Estimates for ideal, clean interfaces

Formula & Theory & Remark & Work of separation W_sep [J m⁻²] \\
\hline
Rh(001) on TiSi2(001) (C54 structure) & ML-predicted r²SCAN+rVV10 & this method has passed no lab check, and failed one on pairs that react & 5.34 \\
Fm3̄m LaSe(100)/P4/nmm LaOF(001) stack & ML-predicted r²SCAN+rVV10 & this method failed a lab check: work of separation & 0.98 \\
Fm3̄m CsF(100)/Fm3̄m Rb₂PtCl₆(100) stack & ML-predicted r²SCAN+rVV10 & - & 0.24 \\
Fm3̄m Pd(111)/P4₂/mnm SnO₂(101) stack & ML-predicted r²SCAN+rVV10 & this method failed a lab check: work of separation & 2.07 \\
Im-3m V(100) on R-3m RbSmS2(10-14) & ML-predicted r²SCAN+rVV10 & this method failed a lab check: work of separation & 1.69 \\
P3̄m1 MgO₂H₂(0001)/F4̄3m CuI(111)B stack & ML-predicted r²SCAN+rVV10 & - & 0.23 \\
Fm3̄m KI(100)/R3̄c ZnCO₃(101̄4) stack & ML-predicted r²SCAN+rVV10 & - & 0.28 \\
Fm3̄m LaMg₃(100)/Fm3̄m Ir(100) stack & ML-predicted r²SCAN+rVV10 & - & 4.28 \\
I4̄2d CuInSe₂(101)/I4̄2d AgGaSe₂(101) stack & ML-predicted r²SCAN+rVV10 & - & 0.74 \\
Ru-terminated caesium chloride-structured RuSi(111) covered by Y(0001) & ML-predicted r²SCAN+rVV10 & this method has passed no lab check, and failed one on pairs that react & 3.92 \\
F4̄3m DyNiSb(100)/I4/mmm Sr₂TiO₄(001) stack & ML-predicted r²SCAN+rVV10 & - & 1.26 \\
Pm-3m LaZn(100) on I4/mmm TiAl3(101) & ML-predicted r²SCAN+rVV10 & - & 2.96 \\
R3̄m PtCoO₂(0001)/Fm3̄m VH₂(111) stack & ML-predicted r²SCAN+rVV10 & - & 4.5 \\
rhombohedral perovskite-structured LaAlO₃(101̄0) covered by Ir(111) & ML-predicted r²SCAN+rVV10 & this method failed a lab check: a work of adhesion's change between two substrates & 1.27 \\
Fm3̄m Ir(100)/P4/nmm AgLaOS(102) stack & ML-predicted r²SCAN+rVV10 & this method failed a lab check: work of separation & 2.03 \\
P4̄m2 InGaAs₂(100) [zincblende (110)]/I4̄2d ZnSnP₂(110) stack & ML-predicted r²SCAN+rVV10 & - & 1.74 \\
P63mc ZnS(10-10) [4H polytype] on Cmm2 V2MoO8(010) & ML-predicted r²SCAN+rVV10 & - & 0.94 \\
P3̄m1 TiSe₂(0001)/I4̄2d AgInSe₂(110) stack & ML-predicted r²SCAN+rVV10 & this method failed a lab check: work of separation & 0.23 \\
Pm3̄m RuAl(110)/R3̄m SrSn₂As₂(0001) stack & ML-predicted r²SCAN+rVV10 & - & 1.73 \\
Mo-terminated A15-structured Mo₃Si(001) covered by Ce(111) & ML-predicted r²SCAN+rVV10 & this method has passed no lab check, and failed one on pairs that react & 3.42 \\
I4/mmm Ba2ZnN2(110) on F-43m CdS(110) & ML-predicted r²SCAN+rVV10 & - & 0.9 \\
C(111) (diamond type) covered by Tl(0001) & ML-predicted r²SCAN+rVV10 & this method failed its lab check & 0.66 \\
P6₃/mmc Ti₂AlN(0001)/Pnma ScAlO₃(100) stack & ML-predicted r²SCAN+rVV10 & this method failed a lab check: work of separation & 2.79 \\
Cmcm CaPtO₃(110)/I4̄2m Cu₂ZnGeS₄(110) stack & ML-predicted r²SCAN+rVV10 & - & 1.23 \\
R3̄m RbHoO₂(0001)/F4̄3m BAs(111)A stack & ML-predicted r²SCAN+rVV10 & - & 0.42 \\
Pm3̄m TbZn(110)/Im3̄ IrAs₃(110) stack & ML-predicted r²SCAN+rVV10 & this method failed a lab check: work of separation & 2.88 \\
Fm3̄m Li₂S(110)/P4/nmm LaCuOSe(100) stack & ML-predicted r²SCAN+rVV10 & - & 0.64 \\
P-62m CaAgAs(0001) on Fm-3m GeTe(111) & ML-predicted r²SCAN+rVV10 & - & 0.81 \\
Pm3̄m VIr₃(111)/Pm3̄m YMg(111) stack & ML-predicted r²SCAN+rVV10 & - & 3.5 \\
Fm3̄m ErAs(100)/I4/mmm TaNi₂(001) stack & ML-predicted r²SCAN+rVV10 & - & 2.51 \\
P4/nmm CuMnAs(100)/P6₃/mmc BN(0001) stack & ML-predicted r²SCAN+rVV10 & this method failed a lab check: work of separation & 0.35 \\
ζ-Fe2N-structured V₂C(110) covered by Nb(110) & ML-predicted r²SCAN+rVV10 & this method has passed no lab check, and failed one on pairs that react & 4.46 \\